Surrogate-model predictions for possibly hypothetical materials.

BeP2 (P43212, #96), interstitial strontium
functional: an ML model of the study of a defect (r2SCAN, against HSE06's band edges)
remark: further charges may be stable
defect formation enthalpy at mid-gap EF under the growth conditions most favourable to the defect: 4.4 eV

(Ga,Pa)Ox-inserted amorphous SiO2/HfO2 (inserted cations: 50% Ga, 50% Pa)
functional: ML-r²SCAN
remark: a learned potential made the glass; this method failed a lab check; the HfO2 is largely crystalline
ΔVth: -0.03 V

C10H15N9Zn(22-1) slab (P-1, #2)
functional: ML-r2SCAN+rVV10
surface energy per unit area: 0.2 J/m²

Er3Si5 on top of GaN(10-10)
functional: ML-r²SCAN
specific interface energy γi: 0.1 J/m²

VN (Fm-3m, #225)
functional: ML-r²SCAN
formation energy: -1.2 eV atom⁻¹

β-W, Ba at infinite dilution
functional: ML-r²SCAN
ΔH_sol (elemental solute reference): 7.4 eV

Lu6CoRu9Au2(010) slab (Imm2, #44)
functional: ML-r²SCAN
workfunction: 3.8 eV

NiAl(110) on top of Al(111), coincidence cell 3
functional: ML-r2SCAN+rVV10
remark: this method failed a lab check
interface separation energy: 2.6 J/m²

amorphous SiO2/HfO2 with an oxide layer of 50% Ge and 50% Tl, at 3.6×10¹⁴ cations/cm²
functional: ML-r²SCAN
remark: a learned potential made the glass; this method failed a lab check; the HfO2 is largely crystalline
ΔVth: -0.81 V

Os(0001) on TaB(111) (CrB structure)
functional: ML-r2SCAN+rVV10
remark: this method failed a lab check
work of interfacial separation per unit area: 5.5 J/m²

Sb2TeSe2 (Pnma, #62)
functional: ML-r²SCAN
electron effective mass: 0.25 m₀

MoP on top of Ge(111)
functional: ML-r2SCAN with HSE06 band edges
remark: this method failed a lab check
n-type Schottky barrier height: 0.6 eV

La2InGa2(20-1) slab (C2/m, #12)
functional: ML-r²SCAN
workfunction: 2.7 eV

monolayer InSe on Cu(100)
functional: ML-r2SCAN+rVV10 with HSE06 band edges
remark: this method failed a lab check
n-type Schottky barrier height: 0.2 eV

NaInSn2P4(100) slab (I-4, #82), from the bulk band edges
functional: ML-r2SCAN+rVV10
ionization potential (IP): 5.2 eV

SrIr4TiO(PO4)4 (P4212, #90)
functional: ML-r2SCAN and HSE06
ε(0): 10

Ba6BiSb2At3 (C2/m, #12)
functional: ML-r2SCAN+rVV10
estimated bandgap: 1.2 eV

TiTl on amorphous ZrO2
functional: ML-r²SCAN
remark: a learned potential made the glass
unrelaxed work of separation: 1.7 J/m²

CdSiGeSe(001) slab (P21/c, #14)
functional: ML-r2SCAN+rVV10
surface energy per unit area: 0.6 J/m²

Pt3Y–ZrO2 interface
functional: ML-r²SCAN
remark: a learned potential made the glass
unrelaxed work of separation: 2.6 J/m²

LiMgGaF6 (P42nm, #102)
functional: ML-r²SCAN
electron effective mass: 0.6 m₀

Au(001) bonded to Na2O(111)
functional: ML-r2SCAN+rVV10 with HSE06 band edges
n-type Schottky barrier height: 2.6 eV

Ca2YGa2N3 (R-3, #148)
functional: ML-r²SCAN
estimated bandgap: 0.0 eV

VRh3(110) deposited on TiNiSn(100)
functional: ML-r2SCAN+rVV10 with HSE06 band edges
remark: this method failed a lab check
n-type Schottky barrier height: 0.2 eV